# Surrogate-model predictions for known or invented materials (not calculations)

At the ML-r2SCAN+rVV10 shifted to the HSE06 gap level, rhombohedral La₉InGe₃S₂₁ (R3) shows a direct absorption coefficient at 589 nm of 0.0 per μm.
According to ML-r2SCAN+rVV10, orthorhombic Ba₃Ag₄As₄ (Immm) has an imaginary part of the relative permittivity at 633 nm of 9.7.